Machine-learning estimates, not calculations

| crystal | space group | case | theory | remark | result |
|---|---|---|---|---|---|
| InGaZnO4 | P2/m | complex of Na substituting for Ga and Al at a site normally held by Ga at nearest-neighbour separation, an ordered alloy | ML-HSE06 | shallow levels aren't counted | transition level above valence band (-1/-2) 1.06 eV |
| sphalerite ZnTe | - | S at a site normally held by Te and the Mg-on-Zn substitution on neighbouring sites | ML-predicted HSE06 | - | binding energy (positive if they attract) (between neutral defects) 0.33 eV |
| m-HfO2 | - | N on O's site next to a vacancy of Hf | estimated HSE06 | - | binding energy (positive if they attract) (N_O(-1) + v_Hf(-4) → N_O–v_Hf(-5)) -1.02 eV |
| alpha-quartz SiO2 | P3221 | complex of F replacing an O atom and a Re_Si substitution | estimated HSE06 | - | binding energy of the neutral pair 2.33 eV |
| zinc-blende CdTe | - | W replacing a Cd atom next to a Fe interstitial | ML-estimated HSE06 | - | binding energy associated with W_Cd(+2) + Fe_i(+1) → W_Cd–Fe_i(+3) -0.47 eV |
| monoclinic ZrO2 | - | In substituting for Zr next to Y replacing a Zr atom | estimated HSE06 | shallow levels aren't counted | E(0/-2) − E_VBM 1.17 eV |
| zinc blende ZnS | F-43m | defect pair of substitutional F on the S site and the vanadium interstitial | surrogate DFT-HSE06 | shallow levels aren't counted | E(+2/+1) - E_VBM 1.87 eV |
| 3C-silicon carbide | - | defect pair of a Cl interstitial defect and a vanadium interstitial defect | ML-predicted HSE06 hybrid DFT | - | binding energy of the complex (isolated defects minus complex) for Clᵢ[+] + vanadiumᵢ[2+] -> (Clᵢ–vanadiumᵢ)[3+] -0.08 eV |